# Surrogate-model predictions for real and hypothetical materials (not first-principles results)

crystal  space group  method  index of refraction (n)
LaI₂Cl  I4/m  ML-r²SCAN  2.1
Ca₃As₆O₆N₈  P-3  ML-HSE06  2.0
Tl4Gd4Cu4ZrTiO20  P-1  ML-HSE06, on the structure from r²SCAN+U, of the electrons alone, at long wavelengths  2.3
WO(P₂O₇)  C2/m  ML-HSE06  1.8
MnBr₂  P-3m1  ML-r²SCAN+U+rVV10 and HSE06  1.9
Cr(SO4)F  C2/c  ML-r²SCAN+U+rVV10 and HSE06  1.7
AgNbWO6  R3  ML-HSE06  2.3
MnGaO₄  I4₁22  ML-r²SCAN+U and HSE06  2.3